Al and Ti on each other's sites in Sc3Ti9Al3GaGe4 (Pm-3m) (charge: 0) was studied in ML-r2SCAN, where its defect formation energy E_form of a closely spaced antisite pair equals 0.42 eV. Within ML-r2SCAN, the Y_Au + Au_Y antisite pair in intermetallic Ca2YAu2 (P4/mbm) (charge: 0) is found to have a defect formation energy E_form of a closely spaced antisite pair of 2.05 eV. The Gd_Y + Y_Gd antisite pair in GdY7O12 (gadolinium yttrium oxide) (I2_12_12_1) (charge: 0) was studied in ML-r2SCAN, where its defect formation energy E_form of a closely spaced antisite pair equals -0.06 eV. Within ML-r2SCAN, the Ca_Ge + Ge_Ca antisite pair in AgCa6GeP3 (Pnma) (charge: 0) is found to have a defect formation energy E_form of a closely spaced antisite pair of 4.20 eV.